Estimates, from a fitted model

# ML-estimated linear thermal expansion coefficient [ppm/°C]; ML-estimated modulus of rigidity [GPa]
KB5.47P0.2: 10, 94
Na0.94Ti0.16Ni0.84O2: 14, 55
Cs2ErBr5: 36, 6.8
Ti0.6Ce0.4O2: 6.8, 69
NaCoS2O8: 15, 32.3
Mg0.95Ni0.05F2 (space group P42/mnm): 11, 57
CsK0.1Li0.9S: 31, 13.2
NaH3As2O7: 20, 21.4
YbHO2: 10, 55
C11.2Zr2.8H13Si: 20, 16.5
AlB2-type GdB2: 7.9, 127
Ge2Mn: 18, 60
aluminum antimonide Al6Sb: 15, 29.6
Na0.94Ti0.81Ni0.19O2: 14, 66
YFe2In: 13, 42.6
magnesium calcium nitride Mg2.85Ca0.15N2: 11, 80
copper zinc lutetium sulfide CuZn2LuS4: 10, 31.3
intermetallic LuFe13: 10, 76
lanthanum aluminum mercury hydride La2Al2HgH14: 15, 33.7
silver yttrium oxide AgYO2: 4.8, 33.6
V2TlGeC: 11, 68
calcium scandium tungsten nitride Ca6ScWN7: 11, 55
LiSr2DyNb2O9: 12, 65
niobium silver sulfide NbAgS3: 13, 33.9